At the ML-DFT-r2SCAN level, amorphous 71.8SiO$_2$-21.2Ga$_2$O$_3$-7.1La$_2$O$_3$ (mol%) (remark: a learned potential made the glass) shows an estimated band gap including tail states of 4.10 eV.
According to ML-HSE06 + spin-orbit coupling, the MgSe/Zn$_{0.9375}$Mg$_{0.0625}$Se$_{0.25}$Te$_{0.75}$ heterojunction grown on GaAs(001) (remark: this method failed a lab check) has a VBM of MgSe relative to Zn$_{0.9375}$Mg$_{0.0625}$Se$_{0.25}$Te$_{0.75}$ of -1.80 eV.
At the ML-BEEF-vdW, on RPBE's structures level, the (100) surface of LuCuO3 in P21/c shows a ΔE$_{ads}$ of H* (DFT, BEEF-vdW) of -1.82 eV.
At the ML-r2SCAN+rVV10 with HSE06 band edges level, the hexagonal MoTe$_2$(0001)/orthorhombic GeF$_2$(101) interface shows a VBM of MoTe$_2$ relative to GeF$_2$ of 1.99 eV.
At the ML-DFT-r2SCAN level, CaAl8CdO14 in P1 shows a shear modulus of elasticity of 79 GPa.
According to ML-DFT-r2SCAN, amorphous SiO$_2$/HfO$_2$ with a mixed-oxide dipole layer (75% Rb, 25% Nb) (remark: a learned potential made the glass; this method failed a lab check; the HfO2 is largely crystalline) has a change in threshold voltage of -1.645 V.
At the ML-RPBE level, the (221) surface of ZrIr3 in Pm-3m shows a RPBE adsorption energy of H of -0.73 eV.
At the ML-DFT-r2SCAN level, MgRu$_2$Sn in Fdd2 shows a heat of formation of -0.06 eV atom⁻¹.